To the reader: each result here is what a machine-learned model estimates the named functional would give, not a calculation or measurement. Some random noise has been added.

According to ML-predicted HSE06, the pairing energy (isolated neutral defects minus neutral pair, positive if bound) for substitutional Al in the first coordination shell of Re at a site normally held by Ge in germanium equals -0.1 eV.
The short answer is that the ML-predicted HSE06 neutral complex binding energy for one Te atom in place of a host O atom as a nearest neighbour of P at a site normally held by O in rutile GeO2 is about 0.98 eV.
Entry for Ni(111) deposited over 3.1 atoms of S per square nanometre on rock salt-type TaN(001) (remark: this method has passed no lab check, and failed one on pairs that react): ML-predicted r2SCAN+rVV10 relaxed interfacial work of separation = 2.2 J/m².
[ML-predicted r2SCAN] The segregation energy (negative when the best interface site is more stable than a site inside the semiconductor) for one Se atom in place of a host Si atom at the interface of SiGe(001) with an overlayer of WSi2 (remark: an idealized interface) is about -1.6 eV.
For an extra O atom between lattice sites at the Au3Zn/Si(111) interface (remark: an idealized interface), the bulk-to-interface transfer energy (dopant energy at the best interface site minus that in the semiconductor) at the ML-predicted r2SCAN level of theory is about -0.4 eV.
This section concerns a layer of Na(110) on a substrate of BaO(001) (rock salt structure) with 13.1 H atoms per square nanometre sandwiched between them (remark: not checked against measurements), whose interfacial work of separation in ML-predicted r2SCAN is about 1.1 J/m².
